Estimates, from a fitted model

# ML-estimated elastic stiffness constant C11 [GPa]; ML-estimated formation enthalpy [eV/atom]; ML-estimated incompressibility [gigapascals]; ML-estimated thermal conductivity [W/(m K)]
Zn2Ge 110, -0.04, 71, 21.4
SrBrCl 62, -2.7, 34.9, 1.10
KNiH3 90, -0.20, 44.8, 23.9
Ta3.24N0.76 380, -0.53, 253, 23.7
Sn₃Ni₂ 180, -0.25, 109, 37.1
Rb2AgBiCl6 43, -1.5, 26.8, 0.433
Rb₂Hg₃PbSe₅ 45, -0.64, 23.5, 0.295
VMo₄ 430, -0.09, 243, 124
K2NaHoBr6 32, -2.1, 15.9, 0.69
Pt₀.₀₃Mn₀.₉₇As 90, -0.31, 37.6, 7.4
AgLaSe2 (I-42d) 90, -1.5, 55, 0.87
GePtNi 230, -0.40, 191, 9.3
NaCsBr2 33, -2.0, 15.9, 0.72
Zn₀.₇₄Fe₀.₁₈Mg₀.₀₆₈Co₀.₀₁₂Al₂O₄ 290, -3.1, 212, 7.6
FeRh₂O₄ (I4₁/amd) 250, -1.1, 187, 7.6
Mo₀.₈₅Ta₀.₁₅Se₂ 180, -0.77, 51, 9.9